Estimates for ideal, clean interfaces

Compound; Functional; Work of separation [J/m²]
Nb3Sn(111)/PtIn2(111) stack; surrogate r2SCAN+rVV10; 2.9
Fm-3m Al(100) on I41md TaP(101); surrogate r2SCAN+rVV10; 2.59
Ti6Ge5(110)/Au(100) stack; surrogate r2SCAN+rVV10; 2.87
Cmc21 Rb2Se3(010) on Fm-3m Cs2TeBr6(100); surrogate r2SCAN+rVV10; 0.25
TiAl(110)/Pd(111) stack; surrogate r2SCAN+rVV10; 4.72
TiB(001)/NiSi(111) stack; surrogate r2SCAN+rVV10; 4.41
HoAs(100)/V2B3(010) stack; surrogate r2SCAN+rVV10; 2.74
La3TaO7(100)/AlP(100) stack; surrogate r2SCAN+rVV10; 1.86